Estimated by a model fitted to DFT

When Im-3m V(110) on Pm-3m TiRe(110) is calculated with ML-r2SCAN+rVV10, the work of separation is 5.67 J/m².
When Cr2AlC (0001) [P6_3/mmc] on an YSb (100) [Fm-3m] substrate is calculated with ML-r2SCAN+rVV10, the work of separation is 2.66 J/m².
We ran ML-r2SCAN+rVV10 on TaRuSb (110) [F-43m] on a Ga2Se3 (010) [Cc] substrate and found that its work of separation is 1.68 J/m².
We ran ML-r2SCAN+rVV10 on KZnF3 (100) [Pm-3m] on a TiNiSn (110) [F-43m] substrate and found that its work of separation is 1.41 J/m².
When Y3Ge5 (001) [Fdd2] on a PtSb (10-10) [P6_3/mmc] substrate is calculated with ML-r2SCAN+rVV10, the work of separation is 1.53 J/m².
When Rh (111) [Fm-3m] on a Ge3N4 (10-10) [P31c] substrate is calculated with ML-r2SCAN+rVV10 (remark: this method failed a lab check: work of separation), the work of separation is 2.38 J/m².
We ran ML-r2SCAN+rVV10 on SmRh (100) [Pm-3m] on a TiAl3 (101) [I4/mmm] substrate and found that its work of separation is 4.53 J/m².
When the Sn (100)/Pt-ended delafossite-structured PtCoO2 (0001) interface is calculated with ML-r2SCAN+rVV10 (remark: this method has passed no lab check, and failed one on pairs that react), the work of separation is 4.09 J/m².
We ran ML-r2SCAN+rVV10 on TlF3 (010) [Pnma] on a Li3PO4 (100) [Pnma] substrate and found that its work of separation is 0.82 J/m².
We ran ML-r2SCAN+rVV10 on NbPd3 (001) [I4/mmm] on a CoPt (001) [P4/mmm] substrate and found that its work of separation is 6.06 J/m².
When CaGe2O5 (010) [P-1] on a WS2 (0001) [P6_3/mmc] substrate is calculated with ML-r2SCAN+rVV10, the work of separation is 0.27 J/m².
We ran ML-r2SCAN+rVV10 on NbIr3 (110) [Pm-3m] on a NbN (100) [Fm-3m] substrate and found that its work of separation is 3.59 J/m².
We ran ML-r2SCAN+rVV10 on TiN(001) on TiAl-ended Ti3AlC(001) (antiperovskite structure) (remark: this method has passed no lab check, and failed one on pairs that react) and found that its work of separation is 1.75 J/m².
We ran ML-r2SCAN+rVV10 on the Os (0001)/orthorhombic perovskite-structured LaInO3 (010) interface (remark: this method failed a lab check: a work of adhesion's change between two substrates) and found that its work of separation is 2.4 J/m².
We ran ML-r2SCAN+rVV10 on VTc (110) [Pm-3m] on an Y3Ge5 (001) [Fdd2] substrate and found that its work of separation is 3.34 J/m².
We ran ML-r2SCAN+rVV10 on the Pd (001)/WSi-ended W5Si3-structured W5Si3 (110) interface (remark: this method has passed no lab check, and failed one on pairs that react) and found that its work of separation is 4.78 J/m².